Approximate values: calculated results with some random noise added.

If approximate HSE06 hybrid DFT is used for a substitutional Nb impurity at the Sn site neighboring a substitutional Zn impurity at the Sn site (NbSn–ZnSn) in cassiterite (SnO₂), the resulting binding energy (positive if they attract) (between neutral defects) is about 2.42 eV.
Our approximate HSE06 hybrid DFT estimate of the binding energy (positive if they attract) (between neutral defects) for a substitutional Ga impurity at the Al site neighboring a substitutional Ge impurity at the Al site (GaAl–GeAl) in AlN is -0.15 eV.
Estimated binding energy (positive if they attract) (between neutral defects) for a substitutional Sb impurity at the Ge site neighboring a substitutional Sb impurity at the Ge site (SbGe–SbGe) in argutite (GeO₂) (approximate HSE06 hybrid DFT): -0.8 eV.
Within approximate HSE06 hybrid DFT, the binding energy (positive if they attract) (between neutral defects) for a substitutional Ca impurity at the Hf site neighboring a substitutional In impurity at the Hf site (CaHf–InHf) in m-HfO₂ (remark: the host may rearrange around Ca_Hf–In_Hf(0); the host may rearrange around Ca_Hf(0)) comes to about 1.01 eV.
The binding energy (positive if they attract) (between neutral defects) obtained with approximate HSE06 hybrid DFT for a substitutional F impurity at the O site neighboring H in an interstitial position (F_O–Hᵢ) in corundum (Al₂O₃) is 4.2 eV.
When a substitutional F impurity at the O site neighboring a vacant O site (FO–VO) in m-HfO₂ is treated with approximate HSE06 hybrid DFT, the binding energy (positive if they attract) (between neutral defects) is about 0.68 eV.
Going by approximate HSE06 hybrid DFT, the binding energy (positive if they attract) (between neutral defects) for a substitutional Zr impurity at the Sc site neighboring a substitutional Zr impurity at the Sc site (ZrSc–ZrSc) in C-type Sc₂O₃ should be about 0.88 eV.
Approximate HSE06 hybrid DFT predicts the binding energy (positive if they attract) (between neutral defects) for a substitutional P impurity at the Si site neighboring H in an interstitial position (P_Si–Hᵢ) in zircon-type HfSiO₄ to be about 3.60 eV.
System: a substitutional N impurity at the O site neighboring a substitutional Ta impurity at the Sn site (NO–TaSn) in rutile SnO₂ (P4₂/mnm, No. 136); functional: approximate HSE06 hybrid DFT; binding energy (positive if they attract) (between neutral defects): 1.62 eV.
The approximate HSE06 hybrid DFT value of the binding energy (positive if they attract) (between neutral defects) for a substitutional Mg impurity at the Si site neighboring F in an interstitial position (Mg_Si–Fᵢ) in low quartz (SiO₂) (remark: Mg_Si–F_i(0) can rearrange into a lower defect; Mg_Si–F_i can rearrange into a lower defect; the host may rearrange around Mg_Si(0); F_i can rearrange into a lower defect) is 0.85 eV.
The short answer is that the approximate HSE06 hybrid DFT binding energy (positive if they attract) (between neutral defects) for a substitutional Sb impurity at the Si site neighboring a vacant Si site (SbSi–VSi) in zinc-blende Si₀.₅Ge₀.₅ (ordered mixed crystal) (remark: Sb_Si–v_Si(0) can rearrange into a lower defect; Sb_Si–v_Si can rearrange into a lower defect) is about 1.2 eV.
For a substitutional Cd impurity at the Ga site neighboring a substitutional Sn impurity at the Ga site (CdGa–SnGa) in GaN, we find the approximate HSE06 hybrid DFT binding energy (positive if they attract) (between neutral defects) to be about 2.60 eV.
Checked the approximate HSE06 hybrid DFT binding energy (positive if they attract) (between neutral defects) for a vacancy of Ga next to a vacancy of O in β-Ga2O3 (C2/m) (remark: v_Ga–v_O can rearrange into a lower defect; v_Ga can rearrange into a lower defect) and got 5.38 eV.
Note that the approximate HSE06 hybrid DFT binding energy (positive if they attract) (between neutral defects) for N on O's site next to interstitial H in anatase TiO2 (I41/amd) is about 2.82 eV.
This section concerns a substitutional S impurity at the As site neighboring a substitutional Si impurity at the Ga site (SAs–SiGa) in GaAs, whose binding energy (positive if they attract) (between neutral defects) in approximate HSE06 hybrid DFT is about 0.3 eV.
The value we adopt for the approximate HSE06 hybrid DFT binding energy (positive if they attract) (between neutral defects) of a substitutional Si impurity at the Ga site neighboring a substitutional Si impurity at the In site (SiGa–SiIn) in CuAu-type In₀.₅Ga₀.₅As (ordered mixed crystal) (remark: Si_Ga–Si_In(+2) can rearrange into a lower defect) is about -0.17 eV.
The binding energy (positive if they attract) (between neutral defects) that approximate HSE06 hybrid DFT assigns to La on Hf's site next to interstitial H in HfZrO4 (Pc, an ordered alloy) is about 4.40 eV.
